The following values are all machine-learning estimates of the named functional's results, rather than calculations or measurements. Some random noise has been added.

The ML-HSE06 complex binding energy (energy released on pairing) for neutral pair from neutral constituents for the bismuth-platinum pair (Bi(Si)–Pt(i)) in diamond cubic Si (Fd-3m) is 0.4 eV.
The E_bind (energy cost of separating the pair) for neutral pair from neutral constituents for the Br_Si–O_Si complex in zinc blende Si0.5Ge0.5 (F-43m, no. 216, an ordered alloy), according to ML-HSE06, is 1.6 eV.
With exchange and correlation described by ML-HSE06, the interstitial binding energy (relative to the existing neutral cluster and a distant neutral interstitial, positive if bound) for one Mo atom in an interstitial position held at a vacancy with three Se on neighbouring lattice sites in diamond cubic Si is 1.27 eV.
ML-HSE06 predicts the total vacancy-dopant binding energy for the ZnPV complex in diamond cubic silicon (Fd-3m, no. 227) (remark: all defects neutral) to be 3.38 eV.
Modelling α-Ge containing one Ni atom in an interstitial position attached to a vacant site bordered by three Bi in substitutional positions with ML-HSE06, one finds that the interstitial trapping energy (energy before capture minus energy after, neutral charge states throughout) is 1.2 eV.
With the ML-HSE06 functional, the trap binding energy (last interstitial only, all species neutral, positive if trapped) for a dopant-vacancy complex of composition In4V in diamond-cubic Ge (Fd-3m) with an extra W atom between lattice sites attached works out to 1.80 eV.
With ML-HSE06, the binding energy (positive if they attract) (between neutral defects) for a nearest-neighbor Sc_Ge–Be_Ge pair in zincblende Si0.5Ge0.5 (alloy with ordered site occupancy) is 0.5 eV.
We report the ML-HSE06 capture energy (drop in energy on adding one neutral interstitial to the neutral cluster) for the Zr interstitial held at a cluster of one Bi substituted next to a vacancy in Si-I as about 3.19 eV.
Turning to Ag on Ge's site next to Ga on Ge's site in diamond-cubic Ge (Fd-3m), the ML-HSE06 pairing energy (positive if bound) for neutral pair from neutral constituents amounts to 0.4 eV.
The ML-HSE06 data give the binding energy (positive if they attract) (between neutral defects) for a substitutional Se atom neighboring a substitutional As atom in silicon as 0.7 eV.
The table lists the ML-HSE06 interstitial trapping energy (energy before capture minus energy after, neutral charge states throughout) for interstitial Zr added to a cluster of two In substituted next to a vacancy in diamond-cubic Ge as 2.4 eV.
Going by ML-HSE06, the pairing energy (positive means attraction) for neutral defects for substitutional hafnium complexed with a hafnium interstitial defect (Hf_Si–Hf_i) in silicon should be about 0.84 eV.
Turning to the Ti$_{Ge}$–H$_{i}$ pair in α-germanium, the ML-HSE06 pair binding energy for neutral defects (positive = bound) amounts to 1.39 eV.
Modelling interstitial Fe next to interstitial N in zinc-blende SiGe (F-43m, an ordered alloy) with ML-HSE06, one finds that the E_bind (positive if bound) for neutral pair from neutral constituents is 1.77 eV.
The table lists the ML-HSE06 binding energy (positive if they attract) (between neutral defects) for the Ni-Zr pair (Ni_{Si}–Zr_{Si}) in zinc-blende Si0.5Ge0.5 (long-range-ordered alloy) as 0.8 eV.
In the case of the H_i defect trapped by a monovacancy with two N substituted in its first shell in diamond cubic elemental silicon (Fd-3m, cubic), the trap binding energy (last interstitial only, all species neutral, positive if trapped) from ML-HSE06 is 2.1 eV.
